# Approximate values from a learned model for known or invented materials (not first-principles results)

With ML-r2SCAN+rVV10 with HSE06 band edges, we obtain for Pmmm KAuO2(011) on P4/nmm Ba2OTe(001) a valence offset (film less substrate) of -1.51 eV.
With ML-r2SCAN+rVV10 with HSE06 band edges, we obtain for cubic C(100) on β-Mg₂V₂O₇(010) a valence offset (film less substrate) of 2.51 eV.
Calculations on orthorhombic MoO₃(100) on orthorhombic BaCu₂Se₂(001) with ML-r2SCAN+rVV10 with HSE06 band edges yield a valence offset (film less substrate) of -2.52 eV.
With ML-r2SCAN+rVV10 with HSE06 band edges, we obtain for Cmce Bi2TeO6(010) on I-42d CuInSe2(101) a valence offset (film less substrate) of -2.06 eV.
Calculations on P63/mmc GaSe(0001) on Cmcm BaZnOS(010) with ML-r2SCAN+rVV10 with HSE06 band edges yield a valence offset (film less substrate) of 0.74 eV.
Calculations on hexagonal MoS₂(0001) on cubic PbSe(111) with ML-r2SCAN+rVV10 with HSE06 band edges yield a valence offset (film less substrate) of -1.13 eV.
With ML-r2SCAN+rVV10 with HSE06 band edges, we obtain for hexagonal ZnO(10-10) on rhombohedral SmSI(0001) (remark: 4f levels left out) a valence offset (film less substrate) of 0.05 eV.
With ML-r2SCAN+rVV10 with HSE06 band edges, we obtain for Pmmm KAuO2(001) on I-42d SiO2(101) a valence offset (film less substrate) of 5.58 eV.
Calculations on orthorhombic RuP₂(010) on cubic Xe(111), lattice match 2 with ML-r2SCAN+rVV10 with HSE06 band edges yield a valence offset (film less substrate) of 2.15 eV.
With ML-r2SCAN+rVV10 with HSE06 band edges, we obtain for cubic KCl(100) on hexagonal WSe₂(0001) a valence offset (film less substrate) of -2.20 eV.
Calculations on P31c Si3N4(10-10) on P3221 SiO2(01-11) with ML-r2SCAN+rVV10 with HSE06 band edges yield a valence offset (film less substrate) of 2.35 eV.
Calculations on cubic CeO₂(111) on cubic MgSe(100) with ML-r2SCAN+rVV10 with HSE06 band edges yield a valence offset (film less substrate) of -2.34 eV.
Calculations on P-3m1 MgO2H2(0001) on Pnma Sr2Ge(100) with ML-r2SCAN+rVV10 with HSE06 band edges yield a valence offset (film less substrate) of -5.30 eV.
Calculations on orthorhombic BaBr₂(100) on orthorhombic MoO₃(100) with ML-r2SCAN+rVV10 with HSE06 band edges yield a valence offset (film less substrate) of 2.16 eV.
Calculations on Cmcm BaZnOS(010) on F-43m CdTe(110) with ML-r2SCAN+rVV10 with HSE06 band edges yield a valence offset (film less substrate) of -1.07 eV.
With ML-r2SCAN+rVV10 with HSE06 band edges, we obtain for I-42d AgGaTe2(101) on P-4m2 AlInAs2(100) [zincblende (110)] a valence offset (film less substrate) of 0.15 eV.
With ML-r2SCAN+rVV10 with HSE06 band edges, we obtain for cubic Ba₂MgWO₆(100) on monoclinic Al₂O₃(100), lattice match 2 a valence offset (film less substrate) of -0.12 eV.
With ML-r2SCAN+rVV10 with HSE06 band edges, we obtain for orthorhombic NaAlF₄(010) on olivine-type Ca₂GeO₄(010) a valence offset (film less substrate) of -3.12 eV.
With ML-r2SCAN+rVV10 with HSE06 band edges, we obtain for rhombohedral RbTbS₂(10-11) on tetragonal CuGaS₂(101) (remark: 4f levels left out) a valence offset (film less substrate) of -0.61 eV.
With ML-r2SCAN+rVV10 with HSE06 band edges, we obtain for orthorhombic Rb₂Se₃(110) on monoclinic ScNbO₄(010) a valence offset (film less substrate) of 2.70 eV.
Calculations on cubic Lu₂Ti₂O₇(110) on orthorhombic BaSiO₃(001) with ML-r2SCAN+rVV10 with HSE06 band edges yield a valence offset (film less substrate) of 0.28 eV.
Calculations on rhombohedral BaTiF₆(11-20) on tetragonal PrOCl(001) with ML-r2SCAN+rVV10 with HSE06 band edges (remark: 4f levels left out) yield a valence offset (film less substrate) of -3.21 eV.
Calculations on R-3m RbYS2(10-14) on I4/mmm Ba2SnO4(001) with ML-r2SCAN+rVV10 with HSE06 band edges yield a valence offset (film less substrate) of 1.34 eV.
With ML-r2SCAN+rVV10 with HSE06 band edges, we obtain for tetragonal ZnSiAs₂(110) on rhombohedral RbSmSe₂(0001) (remark: 4f levels left out) a valence offset (film less substrate) of -0.93 eV.